Properties predicted by machine learning for real and hypothetical materials (not first-principles results)

With ML-r²SCAN, we obtain for monoclinic Ti5Li8Sr [C2/m] a transverse elastic wave velocity vt of 2.8 km/s.

Calculations on Ag2BiAsSe4 [Imma] with ML-r²SCAN yield a transverse elastic wave velocity vt of 1.8 km/s.

Calculations on monoclinic Zr28CoGe35Ru10 [C2/c] with ML-r²SCAN yield a transverse elastic wave velocity vt of 3.2 km/s.

With ML-r²SCAN, we obtain for Sr2Ir3YSi4 [P-4m2] a transverse elastic wave velocity vt of 2.2 km/s.

Calculations on trigonal Ta7C6Bi2 [P-3m1] with ML-r²SCAN yield a transverse elastic wave velocity vt of 2.2 km/s.

Calculations on cubic InHfAg2 [Fm-3m] with ML-r²SCAN yield a transverse elastic wave velocity vt of 1.6 km/s.

With ML-r²SCAN, we obtain for orthorhombic CrMn2CaGe2 [Pmmn] a transverse elastic wave velocity vt of 2.9 km/s.

With ML-r²SCAN, we obtain for tetragonal RhZn2Hf27Ca3 [I4/m] a transverse elastic wave velocity vt of 2.0 km/s.

Calculations on triclinic Rh9PdCoZr9Hf8 [P1] with ML-r²SCAN yield a transverse elastic wave velocity vt of 2.2 km/s.

Calculations on Mg2SnSi [Amm2] with ML-r²SCAN yield a transverse elastic wave velocity vt of 2.3 km/s.

Calculations on hexagonal Ga3AgY3Si2 [P-62m] with ML-r²SCAN yield a transverse elastic wave velocity vt of 2.6 km/s.

With ML-r²SCAN+rVV10, we obtain for Y5Sb4Se [Immm] a transverse elastic wave velocity vt of 2.7 km/s.